crystal; space group; functional; result
rhombohedral BaCa₂Au₆; R3̄m, no. 166; ML-r²SCAN; ε2^inter(1 eV) 18
tetragonal BaAuRuGe₂; I4mm, no. 107; ML-r²SCAN; ε2^inter(1 eV) 26
tetragonal NaScO₂; P4₁2₁2, no. 92; ML-r²SCAN; binding energy of the electron polaron 214 meV
monoclinic Dy₃Sc₄Bi₅AsP; P2₁/m, no. 11; ML-r²SCAN+rVV10; C44 46 GPa